Rough figures, taken from calculations and perturbed at random.

With approximate r2SCAN, the solute-vacancy binding energy (positive if they attract) for the tungsten–vacancy pair moving on the tantalum sublattice in bcc tantalum metal is 0.08 eV.
Within approximate r2SCAN, the solute-vacancy binding energy (positive if they attract) for the nickel–vacancy pair moving on the titanium sublattice in hcp titanium comes to about 0.1 eV.
The short answer is that the approximate r2SCAN solute-vacancy binding energy (positive if they attract) for Al migration by the vacancy mechanism in Nb (Im-3m, bcc, on Nb's site, paired with a vacancy of Nb) is 0.32 eV.
When the zirconium–vacancy pair moving on the copper sublattice in fcc copper is treated with approximate r2SCAN, the solute-vacancy binding energy (positive if they attract) is about 0.33 eV.
Within approximate r2SCAN, the solute-vacancy binding energy (positive if they attract) for Ni migration by the vacancy mechanism in Pt (Fm-3m, fcc, on Pt's site, paired with a vacancy of Pt) comes to about -0.03 eV.
Within approximate r2SCAN, the solute-vacancy binding energy (positive if they attract) for the molybdenum–vacancy pair moving on the gold sublattice in fcc gold comes to about 0.03 eV.
